Output of a DFT surrogate for materials that may not exist (not calculations):

Formula; Space group; System; Method; Remark; Result
a-Ti0.62Zn0.38Ox; -; -; ML-r2SCAN+rVV10; a learned potential made the glass; density 4.5 g/cm³
monoclinic BaAg2SiTe2S2; C2; temperature: 300; ML-r²SCAN; -; mean lattice thermal conductivity with one isotope of each element at 300 K by the Boltzmann equation in r2SCAN 0.6 W/(m K)
a-Ge–Sb–Te–S (4 at.% Ge, 6 at.% Sb, 84 at.% Te and 6 at.% S); -; -; ML-r2SCAN with HSE06's shift; "a learned potential made the glass; this method failed a lab check"; estimated Tauc gap 0.5 eV
GeO(SO4); Pnma; -; ML-GW (G0W0 from r2SCAN); -; estimated band gap 6.2 eV
CuAu(101) on Sn-ended CaSnO3(010) (orthorhombic perovskite structure); -; -; ML-r2SCAN+rVV10 with HSE06 band edges; -; electron barrier 1.6 eV
monoclinic PbPdO2; C2/m; neutral V_O center, oxygen chemical potential at its upper limit; ML-r²SCAN; -; formation energy 2.6 eV
monoclinic PtZnMoF7; P21/c; (10-1) surface; ML-r2SCAN+U; -; surface energy 0.5 J/m2
hexagonal KCaF3; P63/mmc; -; ML-r2SCAN+rVV10; -; formation energy -3.7 eV/atom